Values estimated by a neural network for real and hypothetical materials (not simulated directly)

[ML-r2SCAN+rVV10] amorphous Nb42Al31Ti27 oxide (remark: a learned potential made the glass): E = 103 GPa
[ML-r2SCAN and r2SCAN+rVV10] Ba2AuSb in Cmcm: static k value = 22.3
[ML-r²SCAN] Gd(OH)Se in P21/m: lattice contribution to the thermal conductivity at 300 K (directional average, single isotope per element, r2SCAN + BTE) = 4.0 W/mK
[ML-r²SCAN] CaZnNi2Sn2N4 in Fmmm: ħω_p = 1.94 eV